Task: estimate the ML-r2SCAN result for Ru₂SmAcCa₄O₁₂ (P2₁/m) (remark: without LO-TO splitting).
Answer: highest phonon wavenumber at q = 0 (without LO–TO splitting) 746 cm^-1

Q: What does ML-r2SCAN give for NiCu2Al2 (Pm-3n)?
A: The predicted energy band gap is 0.00 eV.